Learned estimates of DFT results for materials that may not exist.

Task: estimate the ML-DFT (r2SCAN) result for Cs6Li2Ti6Fe3B5O28 (Pna21).
Answer: predicted energy gap 2.17 eV

Q: What does ML-DFT (r2SCAN) give for Ca6 Cr1 Mn2 (C2/m)?
A: The predicted energy gap is 0.00 eV.

Q: What does ML-DFT (r2SCAN) give for Ag8 Ge1 Mg3 (R3m)?
A: The predicted energy gap is 0.00 eV.

Task: estimate the ML-DFT (r2SCAN) result for Al4 Mo5 Ni6 (Cmcm).
Answer: predicted energy gap 0.00 eV

Task: estimate the ML-DFT (r2SCAN) result for Ag1 Ir1 Pt1 Se1 (F-43m).
Answer: predicted energy gap 0.00 eV

Q: What does ML-DFT (r2SCAN) give for Fe1 Mn2 Se2 V1 (P4/nmm)?
A: The predicted energy gap is 0.00 eV.

Q: What does ML-DFT (r2SCAN) give for Cd2 N12 Ta6 Zn1 (I-42d)?
A: The predicted energy gap is 1.27 eV.

Task: estimate the ML-r²SCAN+rVV10 result for RbSbP2S6 (P21).
Answer: predicted energy gap 2.54 eV

Q: What does ML-DFT (r2SCAN) give for Al4 Cu8 La1 (P-1)?
A: The predicted energy gap is 0.00 eV.

Task: estimate the ML-r²SCAN+rVV10 result for Hg3HfO2Cl6 (P21/c).
Answer: predicted energy gap 2.75 eV

Q: What does ML-r²SCAN+rVV10 give for B1 C1 F4 O3 P1 (Cm)?
A: The predicted energy gap is 6.43 eV.

Q: What does ML-r²SCAN+rVV10 give for As5 La4 Mn2 (Immm)?
A: The predicted energy gap is 0.00 eV.

Task: estimate the ML-DFT (r2SCAN) result for Ag1 B1 Si1 (P-6m2).
Answer: predicted energy gap 0.00 eV

Q: What does ML-DFT (r2SCAN) give for HfZr3S6 (C2/m)?
A: The predicted energy gap is 0.00 eV.

Task: estimate the ML-DFT (r2SCAN) result for BaAg2GaSn (Imm2).
Answer: predicted energy gap 0.00 eV

Task: estimate the ML-DFT (r2SCAN) result for Ca1 Pd8 Pt1 Rh3 (P-3).
Answer: predicted energy gap 0.00 eV